Estimates from a network trained on simulations:

At the ML-HSE06 level, TlBO₂ (#2) shows an electronic contribution to the dielectric constant of 3.74.
According to ML-r2SCAN, Cd₁₅RhB₁₆S₃₂ (#194) has an electronic dielectric permittivity ε_el (r2SCAN meta-GGA) of 6.42.
At the ML-r2SCAN level, K₅In₄I₉ (#139) shows an electronic dielectric permittivity ε_el (r2SCAN meta-GGA) of 4.50.
According to ML-HSE06, on the structure from r2SCAN, PbGdFeTiO₆ (#4) has an optical dielectric constant ε_∞ calculated with HSE06 of 5.85.
At the ML-HSE06 level, Cs₂AuBr₇ (#139) shows an electronic contribution to the dielectric constant of 4.74.
At the ML-r2SCAN level, Ca₃Tl₆CoS₁₃ (#160) shows an electronic contribution to the dielectric constant of 8.4.
At the ML-r2SCAN level, C₈H₁₂CdCl₂N₆O₆ (#2) shows an electronic dielectric permittivity ε_el (r2SCAN meta-GGA) of 2.80.
At the ML-r2SCAN level, Ca₂Be₄AsN₃ (#14) shows an electronic dielectric permittivity ε_el (r2SCAN meta-GGA) of 5.76.
At the ML-r2SCAN level, Cu₂SiSe₃ (#36) shows an electronic dielectric permittivity ε_el (r2SCAN meta-GGA) of 9.6.
At the ML-r2SCANh level, Cu₁₆Al₁₆PoSe₁₆S₁₅ (#5) shows an electronic contribution to the dielectric constant of 6.06.
According to ML-r2SCAN+rVV10 and HSE06, CsAgUSe₃ (#63) has an electronic contribution to the dielectric constant of 5.77.
At the ML-HSE06 level, SrBi2Te4 (Cmcm) shows an electronic contribution to the dielectric constant of 16.1.
According to ML-HSE06, FeO(OH) (#31) has an electronic contribution to the dielectric constant of 4.85.
At the ML-HSE06 level, BaAu₂SiTe₄ (#23) shows an electronic contribution to the dielectric constant of 7.97.
At the ML-r2SCAN level, cubic NaNbO₃ shows an electronic dielectric permittivity ε_el (r2SCAN meta-GGA) of 5.43.
At the ML-r2SCAN level, CsAuTiSe₃ (#12) shows an electronic dielectric permittivity ε_el (r2SCAN meta-GGA) of 6.72.
According to ML-r2SCANh, LiMgIn₃P₄ (#23) has an electronic contribution to the dielectric constant of 8.1.
According to ML-r2SCAN, GeS₂ (#205) has an electronic contribution to the dielectric constant of 10.6.
At the ML-r2SCAN level, Co₅O₆(BO₃) (#52) shows an electronic dielectric permittivity ε_el (r2SCAN meta-GGA) of 7.83.
According to ML-HSE06, on the structure from r2SCAN, GdGaNb2O6 (Ima2) has an optical dielectric constant ε_∞ calculated with HSE06 of 6.50.
At the ML-HSE06 level, Ag₂NbSbO₆ (#146) shows an electronic contribution to the dielectric constant of 4.51.
At the ML-r2SCAN level, BiAlSiN₃ (#9) shows an electronic dielectric permittivity ε_el (r2SCAN meta-GGA) of 7.61.
At the ML-r2SCAN level, Li5MgO4 (Cm) shows an electronic dielectric permittivity ε_el (r2SCAN meta-GGA) of 2.96.
According to ML-r2SCAN, YAlTlSi₃BiO₁₁ (#2) has an electronic contribution to the dielectric constant of 3.26.
According to ML-r2SCAN and r2SCAN+rVV10, Al3AsS3 (I4122) has an electronic contribution to the dielectric constant of 6.17.
At the ML-r2SCAN level, BAsSe₃ (#14) shows an electronic contribution to the dielectric constant of 6.54.
At the ML-r2SCAN level, LiZn3TaN4 (C2/m) shows an electronic contribution to the dielectric constant of 6.04.
According to ML-HSE06, LiYMo₂O₈ (#164) has an electronic contribution to the dielectric constant of 3.03.
According to ML-r2SCAN+U and HSE06, MgTi₂O₆ (#28) has an electronic contribution to the dielectric constant of 4.51.
At the ML-HSE06 level, LiHoSiS4 (P212121) shows an electronic contribution to the dielectric constant of 4.83.
According to ML-r2SCAN, Li2Sr2Ca2Ge2Te4Se3 (R-3m) has an electronic contribution to the dielectric constant of 8.3.
At the ML-r2SCAN level, Zr3Ti5O16 (Cmmm) shows an electronic dielectric permittivity ε_el (r2SCAN meta-GGA) of 6.04.